Q: What does ML-r²SCAN+rVV10 give for P4mm barium titanate (100) on an Imma zinc orthostannate (101) [spinel (111)] substrate (remark: this method failed a lab check)?
A: The work of separation is 1.8 J/m^2.